NiS (02-21) [R3m] on Bi2Te2Se (0001) [R-3m] by ML-r²SCAN+rVV10 with HSE06 band edges (remark: this method failed a lab check) -> hole injection barrier 0.68 eV
Ni3Sn4 (100) [C2/m] on ZnSiAs2 (110) [I-42d] by ML-r²SCAN+rVV10 with HSE06 band edges (remark: this method failed a lab check) -> hole injection barrier 0.55 eV
Fm-3m Pt(111) on Pnma MoO3(100) by ML-r²SCAN+rVV10 with HSE06 band edges (remark: this method failed a lab check) -> hole injection barrier 2.93 eV
SrPd2 (110) [Fd-3m] on Sr3BiN (110) [Pm-3m] by ML-r²SCAN+rVV10 with HSE06 band edges (remark: this method failed a lab check) -> hole injection barrier 0.19 eV
ZrAl3 (001) [I4/mmm] on Si2N2O (110) [Cmc2_1] by ML-r²SCAN+rVV10 with HSE06 band edges (remark: this method failed a lab check) -> hole injection barrier 3.29 eV
P-31c Ti6O(0001) on Fm-3m K2SiF6(111) by ML-r²SCAN+rVV10 with HSE06 band edges (remark: this method failed a lab check) -> hole injection barrier 7.81 eV
Co2MnAl (100) [Fm-3m] on K2MgH4 (001) [I4/mmm] by ML-r²SCAN+rVV10 with HSE06 band edges (remark: this method failed a lab check) -> hole injection barrier 3.51 eV
Ti5Se4 (110) [I4/m] on Cs2ZrCl6 (100) [Fm-3m] by ML-r²SCAN+rVV10 with HSE06 band edges (remark: this method failed a lab check) -> hole injection barrier 4.04 eV